compound & space group & system & theory & remark & result \\
\hline
Bi$_{25}$In$_{27}$O(100) slab & P1 & - & ML-r2SCAN+rVV10 & - & work function φ 4.33 eV \\
Al$_{4}$PdIrHo$_{2}$ & Amm2 & - & ML-DFT (r2SCAN) & - & E$_{f}$ -0.91 eV/atom \\
SnGaBa$_{2}$S$_{5}$(131) slab & Cmc2$_{1}$ & - & ML-r2SCAN+rVV10 & - & work function φ 4.23 eV \\
cadmium selenide (CdSe) & P6$_{3}$mc & (11$\bar{2}$0) slab, from the bulk band edges & ML-hybrid DFT (HSE06) & - & E$_{vac}$ − E$_{VBM}$ 6.27 eV \\
sodium cobalt oxide (NaCoO$_{2}$) & P6$_{3}$mc & (11$\bar{2}$0) slab & ML-r2SCAN+U & - & E$_{vac}$ − E$_{VBM}$ 3.99 eV \\
BiTe$_{2}$Se & P2$_{1}$/m & - & ML-r2SCAN+rVV10 & without LO-TO splitting & highest phonon wavenumber at q = 0 (without LO–TO splitting) 176 1/cm \\
CH5B9Cl5K & P4/nmm & - & ML-r2SCAN+rVV10 & without LO-TO splitting & highest phonon wavenumber at q = 0 (without LO–TO splitting) 2899 1/cm \\
SnBNSe & P21 & - & ML-r2SCAN+rVV10 & - & E$_{f}$ -0.82 eV/atom \\
SnBeNa$_{2}$S$_{4}$(101) slab & I$\bar{4}$ & - & ML-DFT (r2SCAN) & - & surface energy 0.41 J/m^2 \\
ZnO/Mg$_{0.25}$Cd$_{0.25}$Zn$_{0.5}$O heterojunction grown on ZnO(0001) & - & - & ML-HSE06 + spin-orbit coupling & this method failed a lab check & band offset VBM(first layer) − VBM(second layer) 0.16 eV \\
non-crystalline B$_{0.93}$N$_{0.07}$ (2.512 g/cm3) & - & - & ML-r2SCAN+rVV10 & a learned potential made the glass & energy of formation ΔE$_{f}$ 0.09 eV/atom \\
HfSe$_{2}$ monolayer in contact with NbS$_{2}$ & - & - & ML-r2SCAN+rVV10 with HSE06 band edges & this method failed a lab check & φ$_{Bn}$ 1.19 eV \\
Pd(001) on ScB2(10−11) (aluminium diboride structure) & - & - & ML-r2SCAN+rVV10 & this method failed a lab check & work of interfacial separation per unit area 4.30 J/m^2 \\
Mo$_{2}$WTi$_{3}$B$_{4}$ & Pm & - & ML-DFT (r2SCAN) & - & estimated band gap E$_{g}$ 0.00 eV \\
K3H5As4O14 & C2/c & (100) surface, from the bulk band edges & ML-DFT (r2SCAN) & - & E$_{vac}$ − E$_{VBM}$ 6.98 eV \\
VFrOF$_{3}$ & Pbam & - & ML-hybrid DFT (HSE06) & - & optical dielectric constant 2.51 \\
bilayer Zr$_{5}$P$_{2}$S$_{4}$ & - & - & ML-r2SCAN+rVV10 & this method failed a lab check & separation work 0.374 J/m^2 \\
SnCa$_{3}$SrTe$_{2}$ & C2 & - & ML-r2SCAN+rVV10 & - & E$_{f}$ -1.40 eV/atom \\
non-crystalline Se$_{0.46}$Te$_{0.35}$Ge$_{0.19}$ & - & - & ML-r2SCAN+D3 & a learned potential made the glass & estimated bandgap without tail states 1.31 eV \\
TaC(100)/ThTe(110) & - & - & ML-r2SCAN+rVV10 & this method failed a lab check & interface separation energy 1.81 J/m^2 \\
bilayer TiTe$_{5}$ & - & - & ML-r2SCAN+rVV10 & this method failed a lab check & separation work 0.291 J/m^2 \\
ZnCoAs & P$\bar{6}$2c & - & ML-DFT (r2SCAN) & - & ω$_{p}$ 2.06 eV \\
TiS/ZnTe(110) stack & - & - & ML-DFT (r2SCAN) & - & interface energy E$_{int}$ 0.77 J/m^2 \\
TbBi3Se6 & P21/m & - & ML-r2SCAN+rVV10 & - & m$_{e}$* 0.50 m_e \\
K5Zr5Ta2As3S10O15 & C2/c & (11-1) surface, from the bulk band edges & ML-hybrid DFT (HSE06) & - & E$_{vac}$ − E$_{VBM}$ 5.83 eV \\
Mn$_{5}$Sr$_{3}$B$_{12}$P$_{9}$O$_{44}$ & I222 & - & ML-r2SCAN+U & - & estimated band gap E$_{g}$ 4.44 eV \\
Hg$_{0.3125}$Cd$_{0.6875}$Se/Hg$_{0.1875}$Zn$_{0.8125}$Se$_{0.0625}$Te$_{0.9375}$ heterojunction grown on GaSb(001) & - & - & ML-HSE06 + spin-orbit coupling & this method failed a lab check & band offset VBM(first layer) − VBM(second layer) -0.62 eV \\
Al$_{12}$Mn & I4/mmm & - & ML-DFT (r2SCAN) & - & room-temperature resistivity 20.0 uOhm cm \\
IrAgS$_{2}$ & P6$_{3}$/mmc & - & ML-DFT (r2SCAN) & - & m$_{e}$* 0.34 m_e \\
Au$_{2}$Pb$_{4}$CuSc$_{2}$Hf & Cm & - & ML-DFT (r2SCAN) & - & ω$_{p}$ 3.04 eV \\
NbIr/GaAs(110) stack & - & - & ML-r2SCAN with HSE06 band edges & this method failed a lab check & φ$_{Bn}$ 0.51 eV \\
Er$_{2}$Ba$_{2}$KSbO$_{8}$ & Fm$\bar{3}$m & - & ML-DFT (r2SCAN) & - & effective hole mass 2.14 m_e \\